Estimates for ideal, clean interfaces

* SrAgP (10-12)/BaF2 (111) junction: ML-predicted r2SCAN+rVV10 work of separation 0.7 J/m2
* ZnAl2O4 (110)/Sb2Se3 (100) junction: ML-predicted r2SCAN+rVV10 work of separation 0.7 J/m2